Estimated by a model fitted to DFT

ML-predicted r2SCAN+rVV10 predicts that Mg(0001) on ZrO2(001) (baddeleyite structure) (remark: this method failed a lab check: a work of adhesion's change between two substrates) has a separation work of 1.01 J m⁻².
ML-predicted r2SCAN+rVV10 gives the interface between CuZn(110) and TaN-terminated tantalum nitride (0001) (ε-TaN type) (remark: this method has passed no lab check, and failed one on pairs that react) a separation work of 2.05 J m⁻².
ML-predicted r2SCAN+rVV10 predicts that TiAlN₂(110) [rock salt (100)] grown on germanium difluoride (011) (remark: this method failed a lab check: work of separation) has an ideal work of separation (W_sep) of 1.23 J m⁻².
ML-predicted r2SCAN+rVV10 gives molybdenum diphosphide (010) grown on zirconium monogermanide (001) an ideal work of separation (W_sep) of 1.72 J m⁻².
ML-predicted r2SCAN+rVV10 gives Zr(0001) on TiB(210) (FeB structure) (remark: this method has passed no lab check, and failed one on pairs that react) a separation work of 3.82 J m⁻².
ML-predicted r2SCAN+rVV10 gives tantalum disilicide (101̄0) grown on NaHoS₂(101̄4) (remark: this method failed a lab check: work of separation) an ideal work of separation (W_sep) of 1.27 J m⁻².
ML-predicted r2SCAN+rVV10 gives LuIr₂(110) grown on magnesium oxide (100) (remark: this method failed a lab check: work of separation) an ideal work of separation (W_sep) of 1.32 J m⁻².
ML-predicted r2SCAN+rVV10 gives I4/mcm CoSn2(100) on I41md TaP(101) an ideal work of separation (W_sep) of 1.89 J m⁻².
ML-predicted r2SCAN+rVV10 predicts that trinickel silicide (110) grown on praseodymium scandate (001) (remark: this method failed a lab check: work of separation) has an ideal work of separation (W_sep) of 2.12 J m⁻².
ML-predicted r2SCAN+rVV10 predicts that the interface between rhenium(0001) and molybdenum disilicide-type tungsten disilicide (001) (remark: this method has passed no lab check, and failed one on pairs that react) has a separation work of 4.67 J m⁻².
ML-predicted r2SCAN+rVV10 predicts that rubidium calcium fluoride (100) grown on NaTmS₂(101̄4) has an ideal work of separation (W_sep) of 0.72 J m⁻².
ML-predicted r2SCAN+rVV10 predicts that sodium telluride (110) grown on Sc₄C₃(110) has an ideal work of separation (W_sep) of 1.05 J m⁻².
ML-predicted r2SCAN+rVV10 predicts that the interface between magnesium(0001) and titanium dioxide (001) (brookite type) (remark: this method failed a lab check: a work of adhesion's change between two substrates) has a separation work of 1.39 J m⁻².
ML-predicted r2SCAN+rVV10 gives TaRu(110) grown on SRO(010) an ideal work of separation (W_sep) of 5.02 J m⁻².
ML-predicted r2SCAN+rVV10 predicts that titanium aluminide (001) grown on indium nitride (112̄0) (remark: this method failed a lab check: work of separation) has an ideal work of separation (W_sep) of 4.56 J m⁻².
ML-predicted r2SCAN+rVV10 predicts that the interface between cobalt aluminide (110) and Si-terminated A15-type trivanadium silicide (111) (remark: this method has passed no lab check, and failed one on pairs that react) has a separation work of 3.74 J m⁻².
ML-predicted r2SCAN+rVV10 gives Ba₃TiS₅(001) grown on lithium bromide (100) an ideal work of separation (W_sep) of 0.37 J m⁻².
ML-predicted r2SCAN+rVV10 predicts that HfRu(110) grown on V₃Sb(110) has an ideal work of separation (W_sep) of 4.46 J m⁻².
ML-predicted r2SCAN+rVV10 gives Ti₆Ge₅(010) grown on neodymium(0001) an ideal work of separation (W_sep) of 2.58 J m⁻².
ML-predicted r2SCAN+rVV10 gives lutetium niobate (010) grown on YCuO₂(101̄0) an ideal work of separation (W_sep) of 1.29 J m⁻².
ML-predicted r2SCAN+rVV10 gives hexagonal niobium nitride (101̄0) grown on yttrium fluorosulfide (0001) (remark: this method failed a lab check: work of separation) an ideal work of separation (W_sep) of 0.64 J m⁻².
ML-predicted r2SCAN+rVV10 predicts that the interface between platinum(111) and lithium niobate-type lithium tantalate (101̄0) (remark: this method failed a lab check: a work of adhesion's change between two substrates) has a separation work of 1.17 J m⁻².
ML-predicted r2SCAN+rVV10 gives P42/mnm RuO2(100) on P63/mmc GaS(0001) (remark: this method failed a lab check: work of separation) an ideal work of separation (W_sep) of 0.32 J m⁻².
ML-predicted r2SCAN+rVV10 gives C2/m Ni3Sn4(100) on Pm-3m HoHg(100) an ideal work of separation (W_sep) of 3.21 J m⁻².